formula; symmetry; case; theory; remark; result
LaOF; P4/nmm, tetragonal; S incorporated on the F sublattice (SF), in the growth that favours it most; ML-r²SCAN with HSE06 band edges; further charges may be stable; formation energy (EF = Eg/2) 0.98 eV
amorphous Al66B18Si16 oxide; -; -; ML-r²SCAN with HSE06's shift; "a learned potential made the glass; this method failed a lab check"; estimated band gap energy by the Tauc method 6.16 eV
Be4MoO7(11-20); P63mc, hexagonal; from the bulk band edges; ML-DFT-HSE06; -; ionization potential (IP) 8.61 eV
Ba2ZnMnBrF7; P21/m, monoclinic; -; ML-r²SCAN+U; -; hole effective mass 7.4 m_0
AuAgSe2; P-3m1, trigonal; -; ML-r²SCAN+rVV10; without LO-TO splitting; highest optical phonon frequency at Γ 189 cm^-1
RbBaVS4; P21/m, monoclinic; -; ML-r²SCAN+rVV10; -; estimated energy band gap 1.80 eV
P21/c La2Si2O7(011) on I4/mmm Sr4As2O(101); -; -; ML-r²SCAN+rVV10; this method failed a lab check; ideal work of separation (W_sep) 1.45 J m-2
HfP2O7; P-1, triclinic; -; ML-DFT-r2SCAN; -; εs 6.8